Machine-learning estimates, not calculations

Task: estimate the surrogate r2SCAN+rVV10 result for tetragonal WB(001) on a fcc Au(100) substrate.
Answer: work of separation 2.7 J/m²

Task: estimate the surrogate r2SCAN+rVV10 result for orthorhombic Ba<sub>2</sub>ZnAs<sub>2</sub>(110) on a rhombohedral CaCN<sub>2</sub>(11-20) substrate.
Answer: work of separation 0.8 J/m²

Task: estimate the surrogate r2SCAN+rVV10 result for cubic V<sub>3</sub>Sn(110) on a cubic CoAl(110) substrate.
Answer: work of separation 4.6 J/m²

Q: What does surrogate r2SCAN+rVV10 give for rhombohedral Ti<sub>5</sub>Al<sub>2</sub>C<sub>3</sub>(0001) on a tetragonal Hf<sub>2</sub>Ge(112) substrate?
A: The work of separation is 3.7 J/m².